Estimates, from a fitted model

Columns: ML-estimated Debye characteristic temperature [kelvin]; ML-estimated ΔH_f [eV/atom]; ML-estimated fusion temperature [kelvins]; ML-estimated shear modulus [GPa]; ML-estimated highest phonon frequency [cm⁻¹]
SmGaTe: 230 -1.2 1540 33.1 192
Ba3AlRhO6: 352 -2.7 1842 50.0 679
Ta0.12Sc1.88MnS4: 341 -1.8 1788 28.4 369
YbAlZn: 265 -0.43 1134 39.0 256
TiSiSb: 459 -0.54 1630 89 361
Ag5Te3 (I4/mcm): 153 -0.11 1036 15.1 168
NaAs2Pd2: 241 -0.47 1053 23.4 242
Lu2CoO4: 378 -3.1 2308 69 666
BH2Br2Cl3: 132 -0.78 221 3.32 2326
Sc3MnSe6 (P6322): 264 -1.6 1630 27.6 282
YPt2.25Ni0.75O0.444 (Pm-3m): 267 -1.1 1806 72 346
LaCsTeS: 180 -1.9 1571 17.5 218
HfRh2: 297 -0.74 2124 86 259
B5H7Se: 285 -0.13 479 7.0 2977
GdGaAg: 243 -0.52 1300 38.8 184
BaCuO2: 326 -1.9 1649 37.7 542